Surrogate-model predictions

surrogate r2SCAN+rVV10 run on film of tetragonal PaAs2(001) on orthorhombic Sb2Se3(100) (remark: this method failed a lab check: work of separation) finished: work per unit area to separate the interface into two free surfaces = 0.54 J m-2
surrogate r2SCAN+rVV10 run on P-4m2 AlInAs2(001) [zincblende (100)] on F-43m TiPtGe(100) finished: work per unit area to separate the interface into two free surfaces = 1.83 J m-2
surrogate r2SCAN+rVV10 run on film of hexagonal ZnO(11-20) on α-SeO2(100) finished: work per unit area to separate the interface into two free surfaces = 0.46 J m-2
surrogate r2SCAN+rVV10 run on film of orthorhombic V2C(010) on rhombohedral PdCoO2(01-12) finished: work per unit area to separate the interface into two free surfaces = 3.49 J m-2
surrogate r2SCAN+rVV10 run on P213 CoSi(110) on Pm-3m PrCd(110) finished: work per unit area to separate the interface into two free surfaces = 2.64 J m-2
surrogate r2SCAN+rVV10 run on film of hexagonal Pt2Si3(0001) on tetragonal SrWO4(112) (remark: this method failed a lab check: work of separation) finished: work per unit area to separate the interface into two free surfaces = 0.85 J m-2
surrogate r2SCAN+rVV10 run on film of cubic LaPb3(110) on hexagonal LaZn5(10-10) finished: work per unit area to separate the interface into two free surfaces = 1.83 J m-2
surrogate r2SCAN+rVV10 run on film of orthorhombic ZnCl2(010) on tetragonal MgF2(110) finished: work per unit area to separate the interface into two free surfaces = 0.63 J m-2